Machine-learning estimates, not calculations

* alpha-Al2O3 (space group R-3c), Ba on Al's site next to Si on Al's site: surrogate HSE06 (remark: shallow levels aren't counted) triple donor level (3+/2+) above E_v 0.02 eV